formula	space group	functional	predicted Eg [eV]
rhombohedral Be4N4W	R3m, No. 160	ML-GW (G0W0@r2SCAN)	2.4
Ag2Sb2TeSe3	Pmn21	ML-HSE06	0.8
orthorhombic Al3AsGa2InSb5	Pmc21, No. 26	ML-HSE06	1.1
monoclinic Al2CsKO5	P2, No. 3	ML-HSE06	5.3
triclinic Al3BiK2Rb2Te7	P-1, No. 2	ML-HSE06	2.2
monoclinic AuBi2O6Pd	P21/c, No. 14	ML-HSE06	1.2
rhombohedral Ca2MoNiO6	R3, No. 146	ML-HSE06	3.4
hexagonal CaFe3In3O12Sn	P63mc, No. 186	ML-HSE06	3.0
monoclinic Cl4GaTl	P21/c, No. 14	ML-HSE06	5.5
CaIn2S4	I-42d	ML-GW (G0W0@r2SCAN)	3.5
Mg8Cr2AgPt	C2/m	ML-HSE06	0.0
RhTaMoO7	P63/mmc	ML-HSE06	2.2